The numbers that follow are not calculations or measurements: all are machine-learned estimates of what the specified method would give. Some random noise has been added.

For the complex formed by a Te atom occupying an O lattice site and C at an interstitial site (Te(O)–C(i)) in cuprite (Cu2O), surrogate HSE06 gives the binding energy of the complex for neutral defects (> 0 is attractive) as -0.2 eV.
The pairing energy (neutral defects, positive if bound) for a nearest-neighbor N_i–Cu_i pair in alpha-quartz silica (P3_221, no. 154), according to surrogate HSE06, is 4.59 eV.
The complex binding energy (energy cost of separating the pair) for neutral defects for Cl on P's site next to Fe on In's site in zinc-blende InP (F-43m), according to surrogate HSE06, is 0.0 eV.
For the complex formed by a Ru interstitial and a Ni-on-Y substitution (Ru_i–Ni_Y) in C-type yttrium oxide, the surrogate HSE06 binding energy (positive if they attract) (between neutral defects) is 2.4 eV.
As for Cr on Ga's site next to interstitial Sc in wurtzite GaN (P63mc), the Eb (neutral pair from neutral constituents, > 0 is attractive) with surrogate HSE06 comes out at about 0.86 eV.
In this work, the E$_b$ (energy cost of separating the pair) for neutral pair from neutral constituents for the oxygen vacancy paired with an interstitial lithium atom in ceria (CeO$_2$) (Fm-3m, No. 225) at the surrogate HSE06 level is 1.69 eV.
[surrogate HSE06] The binding energy for neutral defects (energy released on pairing) for As on O's site next to Sb on Ti's site in rutile TiO2 (P42/mnm) is about 2.7 eV.
Surrogate HSE06 predicts the pair binding energy for neutral pair from neutral constituents (energy cost of separating the pair) for the Be-W pair (Be_Si–W_Si) in 4H-carborundum to be 1.4 eV.
The binding energy (positive if they attract) (between neutral defects) obtained with surrogate HSE06 for a vacancy–ruthenium defect pair (V_O–Ru_Hf) in hafnon (hafnium silicate) is 3.94 eV.
This section concerns a P_Al-F_O pair in theta-Al2O3, whose Eb (neutral defects, positive = bound) in surrogate HSE06 is about 0.53 eV.
Note on carbon substituting for oxygen adjacent to a chromium interstitial (C_O–Crᵢ) in monoclinic ZrO₂: binding energy (positive if they attract) (between neutral defects) with surrogate HSE06 is 5.36 eV.
The surrogate HSE06 number for the E_bind (neutral defects, positive = bound) of Cl on C's site next to Mo on C's site in C (Fd-3m) is 6.14 eV.
The short answer is that the surrogate HSE06 binding energy Eb (neutral pair from neutral constituents, isolated defects minus complex) for Ga on Mg's site next to Sc on Mg's site in MgO (Fm-3m) is 0.5 eV.
The binding energy for neutral pair from neutral constituents (positive means attraction) that surrogate HSE06 assigns to Si on the O site next to interstitial vanadium in anatase (titanium dioxide) is about 0.65 eV.
Note on a nearest-neighbor Se_C–Sr_Si pair in 3C-silicon carbide: E_bind for neutral pair from neutral constituents (energy cost of separating the pair) with surrogate HSE06 is 2.50 eV.
The surrogate HSE06 result for the binding energy of the complex for neutral defects (positive = bound) of a Mo interstitial defect paired with an Au interstitial defect in bixbyite indium(III) oxide is 1.76 eV.
Using surrogate HSE06, we find that the binding energy Eb for neutral pair from neutral constituents (energy released on pairing) for As on C's site next to P on Si's site in 3C-SiC (F-43m) is about 1.4 eV.
